Machine-learning estimates, not calculations

A nearest-neighbor pair of a N_O substitution and boron on the hafnium site in monoclinic HfO2 was studied in ML-estimated HSE06, where its energy gain upon B_Hf(0) + N_O(+4) → B_Hf–N_O(+4) equals 3.89 eV.